Estimated by a model fitted to DFT

crystal; theory; remark; work of separation [J/m²]
P3121 Se(10-10) on R-3 CaPdF6(01-12); estimated r2SCAN+rVV10; -; 0.31
Nb5B6(010) [Cmmm] on top of CoSi2(111) [Fm-3m]; estimated r2SCAN+rVV10; -; 4.42
YZn(111) [Pm-3m] on top of CaCd2As2(10-11) [P-3m1]; estimated r2SCAN+rVV10; this method failed a lab check: work of separation; 1.72
YB12(100) [Fm-3m] on top of MoO3(100) [Pnma]; estimated r2SCAN+rVV10; this method failed a lab check: work of separation; 2.23
Pm-3m NdCd(110) on Pm-3m LaAlO3(110); estimated r2SCAN+rVV10; this method failed a lab check: work of separation; 1.89
SiO2(01-11) [P3221] on top of Na3P(0001) [P63/mmc]; estimated r2SCAN+rVV10; -; 1.31
RuAl(111) [Pm-3m] on top of YH2(111) [Fm-3m]; estimated r2SCAN+rVV10; -; 3.01
LaMg(110) [Pm-3m] on top of PbTiO3(100) [P4mm]; estimated r2SCAN+rVV10; this method failed a lab check: work of separation; 2.36
Pm-3m RuAl(110) on Fm-3m Co2MnSn(100); estimated r2SCAN+rVV10; -; 4.39
Tl(0001) bonded to OsB2(210); estimated r2SCAN+rVV10; this method has passed no lab check, and failed one on pairs that react; 1.56
Ir(111) bonded to Nb-terminated Nb2AlC(0001); estimated r2SCAN+rVV10; this method has passed no lab check, and failed one on pairs that react; 6.22
Co(110) [Fm-3m] on top of La(110) [Fm-3m]; estimated r2SCAN+rVV10; -; 3.6